- NaKSnF6 (sodium potassium tin fluoride) [P-31c, no. 163]: ML-r²SCAN m_h* (∥ c) 32 m_e
- Al2ZrO5 (aluminum zirconium oxide) [Cmcm, no. 63]: ML-r²SCAN m_h* (∥ c) 1.09 m_e
- BO3Sc [R-3c, no. 167]: ML-r²SCAN m_h* (∥ c) 3.1 m_e
- Cd3SSn4Te7 [P63mc, no. 186]: ML-r²SCAN+rVV10 m_h* (∥ c) 1.17 m_e